A fitted model's guesses for known or invented materials (not first-principles results).

With ML-r2SCAN+rVV10, we obtain for Mo-terminated A15-structured Mo3Si (110) covered by Al (001) (remark: this method failed a lab check) a separation work of 4.0 J/m2.
With ML-r²SCAN, we obtain for the (01-11) surface of B2AsP in P3m1, #156 a γ_surf of 1.7 J/m2.
With ML-PBEsol, we obtain for GeRh3 in P-421m, #113 a K_0 of 252 GPa.
With ML-r²SCAN, we obtain for the (1 0 0) surface of Zn3MnLa2Ge4 in P-4m2, #115 an O adsorption energy (r2SCAN) of -1.6 eV.